Output of a DFT surrogate for possibly hypothetical materials (not first-principles results)

Compound & Space group & Method & E$_{form}$ [eV atom⁻¹] \\
\hline
WTi$_{2}$HfCs$_{2}$O$_{10}$ & P6$_{3}$mc, hexagonal & ML-HSE & -2.8 \\
Dy8CoGa3 & P63mc & ML-r²SCAN & -0.5 \\